# ML estimates for materials that may not exist (not first-principles results)

Formula	Symmetry	Case	Functional	Filled surface states above valence top [eV]
GaMoO4	C2/c	(010) surface	ML-r2SCAN+U	0.6